Learned estimates of DFT results for known or invented materials.

ML MoSSe (Se side down)/Zr(10-10) interface | ML-r2SCAN+rVV10 with HSE06 band edges (remark: this method failed a lab check) | barrier height ΦBn 0.8 eV
ML phosphorene/Cu(111) interface | ML-r2SCAN+rVV10 with HSE06 band edges (remark: this method failed a lab check) | barrier height ΦBn 0.5 eV
monolayer PtSe2 on PdBi2 | ML-r2SCAN+rVV10 with HSE06 band edges (remark: this method failed a lab check) | barrier height ΦBn 0.6 eV
ML PdS₂/Co(10-10) interface | ML-r2SCAN+rVV10 with HSE06 band edges (remark: this method failed a lab check) | barrier height ΦBn 0.9 eV
ML InSe/Rh(100) interface | ML-r2SCAN+rVV10 with HSE06 band edges (remark: this method failed a lab check) | barrier height ΦBn 0.7 eV
ML BiOBr/Ta(110) interface | ML-r2SCAN+rVV10 with HSE06 band edges (remark: this method failed a lab check) | barrier height ΦBn -0.6 eV
monolayer Sb2Te3 on AuIn2(111) | ML-r2SCAN+rVV10 with HSE06 band edges (remark: this method failed a lab check) | barrier height ΦBn -0.2 eV
monolayer BiOBr on Al(111) | ML-r2SCAN+rVV10 with HSE06 band edges (remark: this method failed a lab check) | barrier height ΦBn -0.4 eV
ML WSSe (Se side down)/Ru(0001) interface | ML-r2SCAN+rVV10 with HSE06 band edges (remark: this method failed a lab check) | barrier height ΦBn 1.0 eV
monolayer MoSe2 on Ag(100) | ML-r2SCAN+rVV10 with HSE06 band edges (remark: this method failed a lab check) | barrier height ΦBn 0.5 eV
ML SnO/RuSe₂ interface | ML-r2SCAN+rVV10 with HSE06 band edges (remark: this method failed a lab check) | barrier height ΦBn 2.3 eV
ML MoSi₂N₄/Td-WTe₂ interface | ML-r2SCAN+rVV10 with HSE06 band edges (remark: this method failed a lab check) | barrier height ΦBn 0.9 eV
monolayer InSe on VTe2 | ML-r2SCAN+rVV10 with HSE06 band edges (remark: this method failed a lab check) | barrier height ΦBn 0.8 eV
monolayer h-BN on TaC(100) | ML-r2SCAN+rVV10 with HSE06 band edges (remark: this method failed a lab check) | barrier height ΦBn 2.0 eV
ML TiS₃/VN(100) interface | ML-r2SCAN+rVV10 with HSE06 band edges (remark: this method failed a lab check) | barrier height ΦBn 0.1 eV
monolayer MoS2 on In(101) | ML-r2SCAN+rVV10 with HSE06 band edges (remark: this method failed a lab check) | barrier height ΦBn 0.2 eV
ML BiOI/Rh(100) interface | ML-r2SCAN+rVV10 with HSE06 band edges (remark: this method failed a lab check) | barrier height ΦBn -0.4 eV
monolayer GaTe on TaN(110) | ML-r2SCAN+rVV10 with HSE06 band edges (remark: this method failed a lab check) | barrier height ΦBn 0.7 eV
monolayer PtS2 on CuZn(110) | ML-r2SCAN+rVV10 with HSE06 band edges (remark: this method failed a lab check) | barrier height ΦBn 1.0 eV
monolayer arsenene on Co(0001) | ML-r2SCAN+rVV10 with HSE06 band edges (remark: this method failed a lab check) | barrier height ΦBn 0.7 eV
monolayer PtS2 on Ru(0001) | ML-r2SCAN+rVV10 with HSE06 band edges (remark: this method failed a lab check) | barrier height ΦBn 1.3 eV
ML PtSe₂/CuZn(110) interface | ML-r2SCAN+rVV10 with HSE06 band edges (remark: this method failed a lab check) | barrier height ΦBn 0.9 eV
ML HfSe₂/Os(0001) interface | ML-r2SCAN+rVV10 with HSE06 band edges (remark: this method failed a lab check) | barrier height ΦBn 0.3 eV
ML GaTe/NbSe₂ interface | ML-r2SCAN+rVV10 with HSE06 band edges (remark: this method failed a lab check) | barrier height ΦBn 1.7 eV